Properties predicted by machine learning for real and hypothetical materials (not simulated directly):

Li2ZnF4 (space group Pbam)
functional: ML-r2SCAN+rVV10
predicted bandgap energy: 5.9 eV

Ag<sub>2</sub>TiSe<sub>3</sub> (space group C2/m)
functional: ML-r2SCAN+rVV10
compression modulus: 54 GPa